Machine-learning estimates, not calculations

Within ML-estimated r2SCAN+rVV10, a R-3c LaCuO3(11-20)/P6/mmm yttrium diboride (11-20) junction is found to have a work of separation of 4.5 J/m². a Fm-3m copper(100)/P6_3/mmc nickel arsenide (10-10) junction was studied in ML-estimated r2SCAN+rVV10, where its work of separation equals 2.3 J/m². Pm-3m YB6(111) on Im-3m Li(110) was studied in ML-estimated r2SCAN+rVV10, where its work of separation equals 1.3 J/m². Within ML-estimated r2SCAN+rVV10, a R-3c titanium(III) oxide (11-20)/P4_2/mnm chromium dioxide (100) junction is found to have a work of separation of 3.9 J/m². a Pnma calcium titanate (010)/F-43m aluminum phosphide (110) junction was studied in ML-estimated r2SCAN+rVV10, where its work of separation equals 0.9 J/m². Within ML-estimated r2SCAN+rVV10, a Fm-3m rhodium(100)/R3m germanium telluride (11-20) junction (remark: this method failed a lab check: work of separation) is found to have a work of separation of 3.1 J/m². a Pm-3m NbRh3(110)/F-43m NdPdBi(110) junction was studied in ML-estimated r2SCAN+rVV10 (remark: this method failed a lab check: work of separation), where its work of separation equals 3 J/m². P4132 Mo3Al2C(100) on P-421m AgYTe2(100) was studied in ML-estimated r2SCAN+rVV10 (remark: this method failed a lab check: work of separation), where its work of separation equals 1.8 J/m². Within ML-estimated r2SCAN+rVV10, a Pnnm Ti2Se(010)/P-3m1 zirconium ditelluride (0001) junction is found to have a work of separation of 1.2 J/m². Within ML-estimated r2SCAN+rVV10, a Pm-3m potassium magnesium fluoride (100)/P-3m1 CaMg2Sb2(0001) junction is found to have a work of separation of 0.7 J/m². Within ML-estimated r2SCAN+rVV10, a Fm-3m rubidium hexachloroplatinate (100)/Pca2_1 zirconia(100) junction is found to have a work of separation of 0.3 J/m². a P6/mmm NbAu2(11-20)/Pm-3m BaNbO3(100) junction was studied in ML-estimated r2SCAN+rVV10, where its work of separation equals 2.1 J/m². Within ML-estimated r2SCAN+rVV10, Pm-3m YB6(110) on Cmcm NiB(110) is found to have a work of separation of 4 J/m². Within ML-estimated r2SCAN+rVV10, I41/amd TiO2(101) on P-1 CaGe2O5(10-1) is found to have a work of separation of 1.5 J/m². a Fm-3m cobalt(111)/C2/m tantalum diantimonide (10-1) junction was studied in ML-estimated r2SCAN+rVV10, where its work of separation equals 2 J/m². I4/mcm W5Si3(101) on P63/mmc BaNiO3(10-10) was studied in ML-estimated r2SCAN+rVV10 (remark: this method failed a lab check: work of separation), where its work of separation equals 3 J/m².